compound & symmetry & system & theory & remark & transition level below conduction band (0/-1) [eV] \\
\hline
Te2OS3 & Pm & oxygen-on-tellurium antisite defect (O_Te) & ML-HSE06 & further charges may be stable & 0.98 \\
SiS2 & P21/c & P on S's site & ML-r2SCAN with HSE06 band edges & further charges may be stable & 1.78 \\
BaGeTeO6 & P-6c2 & yttrium-for-oxygen substitution (Y_O) & ML-HSE06 & further charges may be stable & 1.06 \\
Ag2S & P43212 & S vacancy & ML-HSE06 & further charges may be stable & 0.01 \\
Ag2GaBS4 & I-4 & Ag vacancy & ML-DD-RSH-CAM & further charges may be stable & 2.84 \\
Sb2Se3 & C2/m & C on Sb's site & ML-r2SCAN+rVV10 with HSE06 band edges & further charges may be stable & 0.66 \\
La2(CN2)3 & R-3c & vacancy on the nitrogen sublattice (V_N) & ML-r2SCAN with HSE06 band edges & further charges may be stable & 0.77 \\
MgSn(BO3)2 & R-3 & chlorine-for-oxygen substitution (Cl_O) & ML-r2SCAN with HSE06 band edges & further charges may be stable & 0.87 \\
CdBe3S4 & R3m & vacancy on the sulfur sublattice (V_S) & ML-r2SCAN with HSE06 band edges & further charges may be stable & 0.43 \\
Na4Mg3Mo8O29 & Pmc2_1 & vacancy on the molybdenum sublattice (V_Mo) & ML-r2SCAN with HSE06 band edges & further charges may be stable & 2.21 \\
SnSeS & Cmmm & fluorine-for-selenium substitution (F_Se) & ML-r2SCAN+rVV10 with HSE06 band edges & further charges may be stable & 0.08 \\
P-Cu2MoS4 & - & fluorine-for-sulfur substitution (F_S) & ML-HSE06 & further charges may be stable & 0.01 \\